Values estimated by a neural network

ML-r²SCAN run on tin [I4₁/amd, tetragonal], dilute-limit Si incorporation finished: E_sol relative to the pure solute element = 0.95 eV
ML-r²SCAN+rVV10 run on Ni(001) on NiGe(011) (MnP structure) (remark: this method failed a lab check) finished: interfacial cleavage energy = 3.33 J/m²
ML-GGA-PBEsol run on BaLa₃(BO₃)₄ [Pm, monoclinic] finished: B0 = 94 GPa
an ML model of a dielectric-dependent hybrid+SOC run on LaScO₃/SrHfO₃ interface, coherently strained to (001)-oriented K₀.₅Ag₀.₅TaO₃ (remark: this method failed a lab check) finished: conduction band step from LaScO₃ to SrHfO₃ = -0.39 eV
ML-r²SCAN run on Ca₂CuSi₃ [Fmmm, orthorhombic], (1 1 0)-oriented surface finished: work function φ = 3.66 eV
ML-r²SCAN+rVV10 run on arsenic [R-3m, rhombohedral], dilute-limit Ni incorporation finished: E_sol relative to the pure solute element = 0.55 eV
ML-r²SCAN+rVV10 with HSE06 band edges run on Fm-3m Au(111) on Pnma ThS2(001) (remark: this method failed a lab check) finished: electron Schottky barrier = 0.58 eV
ML-r²SCAN+rVV10 run on C13H18F3NO4 [P21], (001) surface finished: surface energy = 0.10 J/m²
ML-r²SCAN+rVV10 run on Ba₂RhH₂ [I4/mmm, tetragonal], (1 1 0)-oriented surface finished: surface energy = 0.46 J/m²
ML-r²SCAN run on TiZn16GaCu6Au6 [Cmmm] finished: bare plasma frequency ωpl = 4.38 eV
ML-r²SCAN+rVV10 with HSE06 band edges run on monolayer phosphorene on As(0001) (remark: this method failed a lab check) finished: electron Schottky barrier = 0.61 eV
ML-DFT-LDA run on HfPtSi [Pnma, orthorhombic], (2 1 0)-oriented surface finished: surface energy = 2.13 J/m²
ML-r²SCAN+rVV10 with HSE06 band edges run on Pb(001)/YAlO₃(100) interface finished: electron Schottky barrier = 3.21 eV
ML-r²SCAN+rVV10 run on NaY₂RuIrH₁₂ [R3m, rhombohedral], temperature: 300 finished: r2SCAN-BTE orientationally averaged lattice thermal conductivity at room temperature in the isotopically pure limit = 6.4 W/m·K
ML-r²SCAN+U run on Cu₃Nb₇O₁₉ [P2₁, monoclinic] finished: predicted electronic band gap = 1.30 eV
ML-r²SCAN run on Ba2Ir2Sn [C2/c], (001) surface finished: work function φ = 2.34 eV
ML-r²SCAN+rVV10 run on Zn₇P₃SN₉ [Pmc2₁, orthorhombic] finished: B0 = 177 GPa
ML-r²SCAN run on ScMo2O7H [P2/c] (remark: without LO-TO splitting) finished: top zone-centre optical mode = 3085 cm⁻¹
ML-r²SCAN+rVV10 run on amorphous germanium-antimony-tellurium-selenium (51 at.% Ge, 28 at.% Sb, 12 at.% Te and 9 at.% Se) (remark: a learned potential made the glass) finished: Young's modulus of elasticity = 42.6 GPa
ML-r²SCAN+U run on K₃TiF₈ [Cmcm, orthorhombic] finished: shear modulus of elasticity = 11.5 GPa
ML-r²SCAN with HSE06 band edges run on SnTeO₄ [I4/mcm, tetragonal], O self-interstitial, in the growth limit that most favours this defect (remark: further charges may be stable) finished: defect formation enthalpy with the Fermi energy at midgap = 1.99 eV
ML-r²SCAN run on KReN2 [P63/mmc], neutral N vacancy, N-rich finished: defect formation energy = 2.44 eV
ML-r²SCAN run on Zr₃SiC₂ [P6₃/mmc, hexagonal], Si_Zr + Zr_Si antisite pair, charge: 0 finished: E_f (close antisite pair) = 4.61 eV
ML-r²SCAN run on crystalline NbTaC₂ on top of a-SiO₂ (remark: a learned potential made the glass) finished: rigid work of separation = 0.94 J/m²
ML-r²SCAN run on KRb₂Sn₃I₃O₁₈ [Cmmm, orthorhombic] finished: effective mass (holes) = 4.2 mₑ
ML-r²SCAN run on BaIrTl₃ [Pm-3m, cubic] finished: predicted electronic band gap = 0.00 eV
ML-r²SCAN+rVV10 run on Li3AgZn2In2Al2Se10 [P1] finished: B0 = 45.5 GPa
ML-r²SCAN+D3 run on amorphous germanium-tellurium (41 at.% Ge and 59 at.% Te) (remark: a learned potential made the glass) finished: predicted band gap excluding tail states = 0.90 eV
ML-r²SCAN+rVV10, quasi-harmonic to first order run on YZrO2N [Pna21] finished: direction-averaged linear expansion coefficient αL(300 K) computed with the r2SCAN functional = 6.7 10⁻⁶/K
ML-r²SCAN run on a-SiO₂/a-HfO₂ heterostructure with a ternary oxide interlayer of 75 cation% Mg and 25 cation% Ta (remark: a learned potential made the glass; this method failed a lab check; the HfO2 is largely crystalline) finished: ΔVth = -0.256 V
ML-r²SCAN run on YRhAgAu [Pmmm] finished: αV/3 at room temperature = 13.1 10⁻⁶/K
ML-HSE06+SOC run on In₀.₂₅Ga₀.₇₅P₀.₃₇₅Sb₀.₆₂₅/AlAs₀.₁₈₇₅Sb₀.₈₁₂₅ interface, coherently strained to (001)-oriented AlP₀.₀₆₂₅Sb₀.₉₃₇₅ (remark: this method failed a lab check) finished: conduction band step from In₀.₂₅Ga₀.₇₅P₀.₃₇₅Sb₀.₆₂₅ to AlAs₀.₁₈₇₅Sb₀.₈₁₂₅ = 0.66 eV